Machine-learning estimates, not calculations

compound	functional	remark	result
Fm-3m KCl(100) on Pnma SrIn2O4(001)	surrogate r2SCAN+rVV10	-	ideal work of separation (W_sep) 0.58 J/m2
film of hexagonal MoS2(0001) on orthorhombic PdF4(010)	surrogate r2SCAN+rVV10	-	ideal work of separation (W_sep) 0.51 J/m2
Fm-3m YSe(100) on Cmcm TiSi2(021)	surrogate r2SCAN+rVV10	-	ideal work of separation (W_sep) 1.71 J/m2
film of orthorhombic HfSi2(010) on hexagonal CdSe(11-20)	surrogate r2SCAN+rVV10	this method failed a lab check: work of separation	ideal work of separation (W_sep) 1.55 J/m2
I-42d CuAlS2(101) on Pnma GeSe(001)	surrogate r2SCAN+rVV10	-	ideal work of separation (W_sep) 0.39 J/m2
film of rhombohedral Sb(0001) on hexagonal BN(0001)	surrogate r2SCAN+rVV10	this method failed a lab check: work of separation	ideal work of separation (W_sep) 0.28 J/m2
film of cubic TiTc(111) on rhombohedral TlErS2(0001)	surrogate r2SCAN+rVV10	this method failed a lab check: work of separation	ideal work of separation (W_sep) 1.53 J/m2
film of Ru(0001) on HfSi(111)	surrogate r2SCAN+rVV10	this method has passed no lab check, and failed one on pairs that react	separation work 4.32 J/m2
film of orthorhombic PtGe2(110) on tetragonal V8N(100)	surrogate r2SCAN+rVV10	-	ideal work of separation (W_sep) 4.59 J/m2
film of orthorhombic NiGe(011) on cubic Na2Se(111)	surrogate r2SCAN+rVV10	this method failed a lab check: work of separation	ideal work of separation (W_sep) 0.49 J/m2
film of cubic TiN(100) on cubic YP(100)	surrogate r2SCAN+rVV10	-	ideal work of separation (W_sep) 0.95 J/m2
film of cubic ZnRh2O4(110) on cubic TaRuSb(110)	surrogate r2SCAN+rVV10	-	ideal work of separation (W_sep) 3.44 J/m2